Rough figures, taken from calculations and perturbed at random

polar orthorhombic hafnium(IV) oxide [Pca2_1, #29], Zr–Si complex (Zr_Hf–Si_Hf) | approximate HSE06 | (-1/-2) CTL above the VBM: 5.73 eV
α-Al2O3 [R-3c], F on O's site next to Zr on Al's site | approximate HSE06 (remark: some electrons of F_O–Zr_Al(-3) may be the host's own) | binding energy for Fermi level at the conduction band minimum (positive = bound): 2.54 eV
gallium mononitride (GaN), native N interstitial | approximate HSE06 | (0/-1) CTL above the VBM: 2.5 eV
magnesium monoxide (MgO), vacancy–Na complex (Vac_O–Na_Mg) | approximate HSE06 | binding energy for Fermi level in the middle of the gap (positive = bound): 0.76 eV
cubic yttrium sesquioxide [Ia-3, #206], Ge–Ge complex (Ge_Y–Ge_Y) | approximate HSE06 (remark: some electrons of Ge_Y–Ge_Y(-4) may be the host's own; the host may rearrange around Ge_Y–Ge_Y(-4); some electrons of Ge_Y(-3) may be the host's own) | binding energy for Fermi level at the conduction band minimum (positive = bound): -0.84 eV
β-carborundum, H–vacancy complex (H_i–Vac_C) | approximate HSE06 | (+1/0) CTL above the VBM: 2.33 eV
diamond cubic Si [Fd-3m], N on Si's site next to interstitial Ni | approximate HSE06 (remark: the host may rearrange around N_Si–Ni_i(0); the host may rearrange around N_Si–Ni_i(-1)) | (0/-1) CTL above the VBM: 0.63 eV
A-type lanthanum sesquioxide, N–F complex (N_O–F_O) | approximate HSE06 (remark: the host may rearrange around F_O–N_O(+6); F_O–N_O(+6) may not be converged; the host may rearrange around N_O(+7); N_O(+7) may not be converged) | binding energy for Fermi level at the host's own trapped hole's level (positive = bound): -0.62 eV
quartz (silicon(IV) oxide) [P3_221, #154], Cu–Ga complex (Cu_i–Ga_Si) | approximate HSE06 | binding energy for neutral defects (positive = bound): 6.09 eV
wurtzite AlN [P63mc], Be on Al's site next to Y on Al's site | approximate HSE06 | binding energy for (Be_Al–Y_Al)⁻¹ from Be_Al⁻¹ + Y_Al⁰ (positive = bound): 0.19 eV
zinc monoxide (ZnO), Zn–Mg complex (Zn_i–Mg_Zn) | approximate HSE06 (remark: Mg_Zn–Zn_i(+2) has rearranged away from the named sites) | binding energy for Fermi level in the middle of the gap (positive = bound): 0.14 eV
InGaZnO4 [P2/m], Si on Ga's site next to a vacancy of Zn, an ordered alloy | approximate HSE06 (remark: the host may rearrange around Si_Ga–v_Zn(+2); a lower state of Si_Ga–v_Zn(+2) may be missing) | (+2/-1) CTL above the VBM: 0.66 eV